These calculated values have been blurred a little, so none is exact.

Turning to diffusion of O-site Cl via O vacancies in rutile GeO₂ (#136, triply positive) (remark: The guest and the vacancy have formal charges of one sign, so they may repel, and be kept together only by the definition), the approximate r²SCAN top of the highest hop in which the guest moves amounts to about 0.1 eV.
With exchange and correlation described by approximate HSE06, the top of the highest hop in which the guest moves for diffusion of O-site Cl via O vacancies in hexagonal La₂O₃ (#164, singly positive) (remark: If the spin changes on the way, to 2 unpaired electrons, the barrier in r2SCAN could be as low as 2.40 eV; If the spin changes on the way, to 2 unpaired electrons, the barrier in HSE06 could be as low as 2.57 eV) is about 2.43 eV.
Approximate r²SCAN predicts the top of the highest hop in which the guest moves for N migration by the vacancy mechanism in SnO (P4/nmm, tetragonal, on O's site, paired with a vacancy of O, charge +1) to be about 1.53 eV.
What does approximate r²SCAN give for the top of the highest hop in which the guest moves of diffusion of Mg-site Cd via Mg vacancies in MgO (doubly negative)? about 1.36 eV.
With approximate r²SCAN, the top of the highest hop in which the guest moves for diffusion of O-site Cl via O vacancies in zircon-type HfSiO₄ (#141, triply positive) is 3.46 eV.
The approximate r²SCAN prediction for the top of the highest hop in which the guest moves of In migration by the vacancy mechanism in Au (Fm-3m, fcc, on Au's site, paired with a vacancy of Au) is 0.05 eV.
For the top of the highest hop in which the guest moves for diffusion of O-site N via O vacancies in zircon-type ZrSiO₄ (#141, singly positive) (remark: In r2SCAN a form with the empty site further from the guest, or the host further rearranged, lies up to 0.5 eV below the lowest compact form; The r2SCAN search in 96 sites also met a path whose top is at only about 1.8 eV), the approximate HSE06 value is about 2.11 eV.
The predicted top of the highest hop in which the guest moves for diffusion of Ti-site Ru via Ti vacancies in hcp Ti (#194), using approximate r²SCAN, is 0.44 eV.
In the case of diffusion of Ge-site P via Ge vacancies in Ge (doubly negative, unpaired electrons: 1) (remark: At the lowest form or the saddle a carrier is only weakly bound, and spreads over much of the supercell), the top of the highest hop in which the guest moves from approximate HSE06 is 0.77 eV.
Result for diffusion of O-site F via O vacancies in bixbyite Sc₂O₃ (#206, triply positive) (remark: The guest and the vacancy have formal charges of one sign, so they may repel, and be kept together only by the definition), approximate HSE06 level, top of the highest hop in which the guest moves: about 0.7 eV.
The predicted top of the highest hop in which the guest moves for diffusion of In-site Ti via In vacancies in bixbyite In₂O₃ (#206, doubly negative) (remark: The lowest form's or the saddle's largest moves, in the smaller cell and then in HSE06, add up to over 0.8 Å, so HSE06's value is less sure), using approximate HSE06, is about 2.22 eV.
For diffusion of C-site N via C vacancies in 4H-SiC (#186, singly negative), the top of the highest hop in which the guest moves expected from approximate r²SCAN is 3.0 eV.
With the approximate HSE06 functional, the top of the highest hop in which the guest moves for diffusion of N-site P via N vacancies in AlN (singly positive) works out to 3.7 eV.
Approximate r²SCAN predicts the top of the highest hop in which the guest moves for diffusion of O-site F via O vacancies in β-Ga₂O₃ (#12, triply positive) (remark: The guest and the vacancy have formal charges of one sign, so they may repel, and be kept together only by the definition) to be about 1.16 eV.
Note on diffusion of Ca-site Be via Ca vacancies in fluorite-type CaF₂ (#225, doubly negative): top of the highest hop in which the guest moves with approximate r²SCAN is 1.23 eV.
